Values estimated by a neural network for real and hypothetical materials.

ML-DFT-r2SCAN run on MnV2Cr2Pt4AuSe14 (C2/m) finished: stiffness coefficient c11 = 95 GPa
ML-DFT-r2SCAN run on monoclinic Ir₈Ni₃ (C2/m) finished: stiffness coefficient c11 = 531 GPa
ML-DFT-r2SCAN run on cubic Ni₂In₆CO (Fm-3m) finished: stiffness coefficient c11 = 164 GPa
ML-r2SCAN+rVV10 run on Rb2PoBr6 (Fm-3m) finished: stiffness coefficient c11 = 24 GPa
ML-DFT-r2SCAN run on orthorhombic LiRhMg₂ (Amm2) finished: stiffness coefficient c11 = 105 GPa
ML-DFT-r2SCAN run on tetragonal Co₄YBaGe₄ (P4/mmm) finished: stiffness coefficient c11 = 165 GPa
ML-DFT-r2SCAN run on trigonal Sn₇In₂ (P-31m) finished: stiffness coefficient c11 = 70 GPa
ML-DFT-r2SCAN run on InZrSe (P4/nmm) finished: stiffness coefficient c11 = 129 GPa
ML-DFT-r2SCAN run on La8Zn7Co16Au (Pmma) finished: stiffness coefficient c11 = 133 GPa
ML-DFT-r2SCAN run on orthorhombic Ag₁₁Sr₃ (Immm) finished: stiffness coefficient c11 = 87 GPa
ML-r2SCAN+rVV10 run on Mn2WTe6 (C2/m) finished: stiffness coefficient c11 = 49 GPa
ML-DFT-r2SCAN run on orthorhombic BiSiS (Pca2₁) finished: stiffness coefficient c11 = 68 GPa